Read every value below as a machine-learned estimate of what the stated method would give, not as a calculation or measurement. Some random noise has been added.

Within the ML-estimated r2SCAN meta-GGA approximation, the segregation energy (best interface site versus semiconductor bulk, negative values favour pile-up) for an interface between Ni (fcc) and SiGe(110) containing interstitial Ta (remark: an idealized interface) takes the value -2.3 eV.
Result for a single Cr interstitial held at a vacancy with two Sb on neighbouring lattice sites in diamond cubic Si (Fd-3m) (remark: all defects neutral), ML-estimated HSE06 hybrid DFT level, binding energy of the added interstitial: 2.19 eV.
ML-estimated HSE06 hybrid DFT predicts the binding energy E_b for neutral pair from neutral constituents (energy released on pairing) for a complex of substitutional Mo and substitutional C in diamond-cubic germanium to be about 1.1 eV.
ML-estimated HSE06 hybrid DFT | a nearest-neighbor V_{O}–Ptᵢ pair in rutile SnO₂ (P4₂/mnm) | binding energy of the complex (neutral defects, isolated defects minus complex) | about 3.2 eV
Estimated separation energy per unit area (after relaxation, impurity kept on the side that minimizes the energy) for SiO₂(111) (α-cristobalite type) covered first with O at a coverage of 1/3 ML and then with Rh(111) (remark: this method failed a lab check: a work of adhesion's change between two substrates) (ML-estimated r²SCAN+rVV10): 0.8 J m⁻².
The ML-estimated HSE06 hybrid DFT binding energy Eb for neutral defects (energy released on pairing) for a complex of an Ag interstitial defect and a Ni interstitial defect in diamond-cubic Ge is about 0.8 eV.
For a system consisting of Ti(0001) on FeB-type TiB(210) with N at 0.94 monolayer coverage trapped beneath the film (remark: this method has passed no lab check, and failed one on pairs that react), the ML-estimated r²SCAN+rVV10 work of separation after relaxation is about 3.30 J m⁻².
The short answer is that the ML-estimated HSE06 hybrid DFT total binding energy (neutral cluster relative to all its separate neutral parts, positive if bound) for a vacancy with three P on neighbouring lattice sites in diamond-cubic Ge (Fd-3m) is about 4.45 eV.
With ML-estimated r2SCAN meta-GGA, the relaxed separation energy per unit area for the Ag(111)/HfO₂(001) (baddeleyite type) junction incorporating 6.3 B atoms per square nanometre (remark: not checked against measurements) is 0.43 J m⁻².
According to ML-estimated HSE06 hybrid DFT, the binding energy (positive if they attract) (between neutral defects) for the Mn interstitial neighboring a substitutional Ru impurity at the Si site in zincblende SiGe (an ordered alloy) equals 1.8 eV.
Evaluating the bulk-to-interface segregation energy for one Mo atom in an interstitial position at an interface site in the TiCr₂ (relaxed from COD 1525361)/Si(111) stack (remark: an idealized interface) with ML-estimated r2SCAN meta-GGA gives -2.8 eV.
For the total binding energy for a vacant site bordered by two In and one B in substitutional positions in Si (remark: all defects neutral), the ML-estimated HSE06 hybrid DFT value is 4.1 eV.
Our ML-estimated HSE06 hybrid DFT estimate of the binding energy of the added interstitial for a dopant-vacancy complex of composition S3V in diamond-cubic Ge (Fd-3m) after capturing an interstitial Au atom (remark: all defects neutral) is 2.71 eV.
ML-estimated HSE06 hybrid DFT binding energy (positive if they attract) (between neutral defects) for Cr on W's site next to interstitial Hf in 2H-WS2 (P63/mmc): 1.31 eV.
Checked the ML-estimated HSE06 hybrid DFT binding energy (positive if they attract) (between neutral defects) for a missing N atom complexed with Sb incorporated on the Al sublattice (v_N–Sb_Al) in 2H-AlN and got 2.44 eV.
